README: all listed values are machine-learned estimates of what the stated method would give and should not be cited as calculations or measurements. Some random noise has been added.

For a vacancy decorated with two Bi and one Mg on adjacent substitutional sites in silicon, ML-HSE06 gives the total binding energy (neutral cluster relative to all its separate neutral parts, positive if bound) as 5.90 eV.
With the ML-HSE06 functional, the total association energy (energy released when the vacancy and all dopants come together, all species neutral) for a vacant site bordered by two Ga and two In in substitutional positions in silicon works out to 6.2 eV.
For the defect-defect binding energy for Ru on the Ge sublattice directly beside Sb on the Ge sublattice in Ge (Fd-3m) (remark: all defects neutral), the ML-HSE06 value is about 1.3 eV.
The entry for the complex formed when one Na atom in an interstitial position joins the Sb3V cluster in Si (Fd-3m) (remark: all defects neutral) records the ML-HSE06 interstitial-to-cluster binding energy as 1.83 eV.
The ML-HSE06 result for the neutral-interstitial binding energy of the complex formed when the vanadium interstitial joins a cluster of four Se substituted next to a vacancy in Si is 0.3 eV.
The ML-HSE06 defect binding energy (pair and separate parts all uncharged, positive means bound) for a defect pair in germanium with O at a site normally held by Ge next to interstitial vanadium is 3.1 eV.
Here the total vacancy-dopant binding energy for a monovacancy with two In and one Al substituted in its first shell in silicon (remark: all defects neutral) is given by ML-HSE06 as about 4.9 eV.
Applied to the Pt-on-Ge substitution and Zr substituting for Si side by side in SiGe, ML-HSE06 gives the neutral-pair binding energy as 1.41 eV.
For the interstitial trapping energy of the vacancy-dopant cluster Be3V in silicon after capturing the Mn_i defect (remark: all defects neutral), ML-HSE06 yields 2.1 eV.
Our ML-HSE06 estimate of the pair stabilization energy (energy saved by combining two neutral defects into a neutral complex) for the first-neighbour pair formed by Ag substituting for Ge and the Nb-on-Ge substitution in Ge is 1.57 eV.
For Hf occupying one Si site as a nearest neighbour of one W atom in place of a host Si atom in silicon, the ML-HSE06 neutral-state binding energy is 2.36 eV.
Within the ML-HSE06 approximation, the defect-defect binding energy for S on the Ge sublattice as a nearest neighbour of the P-on-Ge substitution in SiGe (F-43m) (remark: all defects neutral) takes the value about 0.64 eV.
